Surrogate-model predictions

ML-r2SCAN predicts that interstitially diffusing N, q = +1 in ZnTe (F-43m) (zinc-blende) has a migration enthalpy of 0.76 eV. ML-estimated HSE06 predicts that an extra H atom between lattice sites in the first coordination shell of the In_Ga substitutional defect in zinc-blende GaP (F-43m) (remark: shallow levels aren't counted) has a +1/-1 thermodynamic level (from VBM) of 1.29 eV. ML-estimated r2SCAN gives vacancy-mediated Nb_Si (V_Si partner) in the +3 charge state in SiC (F-43m) (3C) a kinetic barrier to long-range diffusion of 5.91 eV. ML-predicted r2SCAN gives the As_N-V_N pair in ZrN (Fm-3m) (rock-salt) a migration enthalpy of 3.97 eV. estimated HSE06 gives Al occupying one Ti site with the C_O substitutional defect as its nearest neighbour in anatase TiO2 (I41/amd) a binding energy, neutral complex from neutral partners of 3.06 eV. ML-predicted HSE06 gives a nearest-neighbor pair of a Si atom occupying an O site and Sb replacing a Ce atom in ceria (CeO2) (Fm-3m) (remark: shallow levels aren't counted) a position of the +3/+1 level above the VBM of 2.18 eV. ML-estimated HSE06 predicts that an extra H atom between lattice sites with F occupying one Si site as its nearest neighbour in silicon has a binding energy (positive if they attract) (F_Si(0) + H_i(+1) → F_Si–H_i(+1)) of 2.43 eV. ML-estimated HSE06 predicts that the Cl-on-O substitution with an extra Cu atom between lattice sites as its nearest neighbour in alpha-Al2O3 (R-3c) has a binding energy (positive if they attract) (Fermi level at the valence band's top) of -0.77 eV. surrogate HSE06 gives sodium on the beryllium site paired with a vacancy on the beryllium site in wurtzite BeO (remark: shallow levels aren't counted) an energy of the 0/-1 transition above the valence band top of 1.81 eV. surrogate HSE06 predicts that O occupying one As site and a single N interstitial on neighbouring sites in zinc-blende GaAs has a binding energy with pair and constituents neutral of 2.08 eV. surrogate HSE06 predicts that a manganese interstitial beside oxygen in place of one arsenic atom in cubic BAs (F-43m) (remark: shallow levels aren't counted) has a transition level above valence band (+1/0) of 0.47 eV. ML-HSE06 gives the 1NN complex of a vacancy on the B sublattice with an interstitial Li atom in cubic BN a neutral complex dissociation energy of 7.08 eV. surrogate HSE06 predicts that As on Se's site next to Ti on W's site in 2H-WSe2 has a neutral binding energy of 0.2 eV. estimated HSE06 gives As substituting for Hf and substitutional Si on the Hf site on neighbouring sites in monoclinic HfO2 (P21/c) (remark: shallow levels aren't counted) a (+2/+1) level measured from the valence band maximum of 0.56 eV. ML-estimated HSE06 predicts that lithium hopping via vacancies in In2O3 (Ia-3) (bixbyite, on In's site, paired with a vacancy of In, charge -5) has a migration barrier of 1.6 eV. ML-estimated r2SCAN predicts that Al atom at an interstitial site with charge +3 in ZrO2 (P21/c) (monoclinic) has a long-range migration barrier of 2.25 eV.